Machine-learning estimates, not calculations

polar orthorhombic HfO2, Nb replacing a Hf atom beside In substituting for Hf / estimated HSE06 / association energy for In_Hf(-1) + Nb_Hf(-4) → In_Hf–Nb_Hf(-5) -0.39 eV